| crystal | method | remark | electron barrier [eV] |
|---|---|---|---|
| monolayer BiOBr on Ni(111) | ML-r2SCAN+rVV10 with HSE06 band edges | this method failed a lab check | -0.5 |
| single-layer antimonene/Re(0001) interface | ML-r2SCAN+rVV10 with HSE06 band edges | this method failed a lab check | 0.8 |
| single-layer MoS2/Mg(0001) interface | ML-r2SCAN+rVV10 with HSE06 band edges | this method failed a lab check | 0.4 |
| single-layer arsenene/Ni(111) interface | ML-r2SCAN+rVV10 with HSE06 band edges | this method failed a lab check | 0.9 |
| single-layer PdS2/NbSe2 interface | ML-r2SCAN+rVV10 with HSE06 band edges | this method failed a lab check | 1.5 |
| monolayer MoSi2N4 on V(110) | ML-r2SCAN+rVV10 with HSE06 band edges | this method failed a lab check | 0.1 |
| single-layer PtS2/Ru(10-10) interface | ML-r2SCAN+rVV10 with HSE06 band edges | this method failed a lab check | 1.6 |
| single-layer HfSe2/Ru(0001) interface | ML-r2SCAN+rVV10 with HSE06 band edges | this method failed a lab check | 0.3 |
| single-layer WSSe (S side down)/ZrC(100) interface | ML-r2SCAN+rVV10 with HSE06 band edges | this method failed a lab check | 0.2 |
| monolayer SnS2 on Cr(110) | ML-r2SCAN+rVV10 with HSE06 band edges | this method failed a lab check | 1.0 |
| single-layer HfS2/CuZn(110) interface | ML-r2SCAN+rVV10 with HSE06 band edges | this method failed a lab check | 0.3 |
| monolayer BiOI on NiSi2(111) | ML-r2SCAN+rVV10 with HSE06 band edges | this method failed a lab check | -0.2 |
| single-layer ZrNCl/RhTe2 interface | ML-r2SCAN+rVV10 with HSE06 band edges | this method failed a lab check | 0.5 |
| single-layer ZrS3/Pd(111) interface | ML-r2SCAN+rVV10 with HSE06 band edges | this method failed a lab check | 0.4 |
| single-layer phosphorene/Mo(110) interface | ML-r2SCAN+rVV10 with HSE06 band edges | this method failed a lab check | 0.6 |
| single-layer BiOCl/VTe2 interface | ML-r2SCAN+rVV10 with HSE06 band edges | this method failed a lab check | 0.2 |
| single-layer WSe2/Rh(100) interface | ML-r2SCAN+rVV10 with HSE06 band edges | this method failed a lab check | 1.0 |
| single-layer GaS/Ag(111) interface | ML-r2SCAN+rVV10 with HSE06 band edges | this method failed a lab check | 0.5 |
| single-layer WSSe (S side down)/In(001) interface | ML-r2SCAN+rVV10 with HSE06 band edges | this method failed a lab check | 0.4 |
| single-layer PtS2/TaS2 interface | ML-r2SCAN+rVV10 with HSE06 band edges | this method failed a lab check | 1.7 |
| monolayer BiOBr on Os(0001) | ML-r2SCAN+rVV10 with HSE06 band edges | this method failed a lab check | -0.4 |
| monolayer WSSe (S side down) on Pd(110) | ML-r2SCAN+rVV10 with HSE06 band edges | this method failed a lab check | 0.9 |
| single-layer ZrNCl/Rh(100) interface | ML-r2SCAN+rVV10 with HSE06 band edges | this method failed a lab check | 0.2 |
| single-layer α-In2Se3 (tetrahedral In down)/Mo(110) interface | ML-r2SCAN+rVV10 with HSE06 band edges | this method failed a lab check | 0.5 |
| single-layer WSSe (S side down)/IrTe2 interface | ML-r2SCAN+rVV10 with HSE06 band edges | this method failed a lab check | 0.8 |
| monolayer TiS3 on NbS2 | ML-r2SCAN+rVV10 with HSE06 band edges | this method failed a lab check | 1.0 |
| single-layer ZrS3/Bi(01-12) interface | ML-r2SCAN+rVV10 with HSE06 band edges | this method failed a lab check | 0.1 |
| monolayer ZrS2 on Pd(110) | ML-r2SCAN+rVV10 with HSE06 band edges | this method failed a lab check | 0.6 |
| single-layer MoS2/Cd(0001) interface | ML-r2SCAN+rVV10 with HSE06 band edges | this method failed a lab check | 0.2 |
| single-layer GaSe/Y(10-10) interface | ML-r2SCAN+rVV10 with HSE06 band edges | this method failed a lab check | 1.7 |
| single-layer α-In2Se3 (octahedral In down)/RhTe2 interface | ML-r2SCAN+rVV10 with HSE06 band edges | this method failed a lab check | -0.1 |
| monolayer MoSe2 on ZrN(100) | ML-r2SCAN+rVV10 with HSE06 band edges | this method failed a lab check | 0.3 |